NiTeSe4 (space group I4); ML-r2SCAN+rVV10; E_form -0.06 eV atom⁻¹
NbHf₂Sb (space group P4/mmm); ML-r2SCAN+rVV10; E_form -0.36 eV atom⁻¹
YNi₂Sb₆AsRh₂ (space group P3̄1m); ML-r2SCAN; E_form -0.48 eV atom⁻¹
Ti₂WTaC₃ (space group P3̄); ML-r2SCAN; E_form -0.72 eV atom⁻¹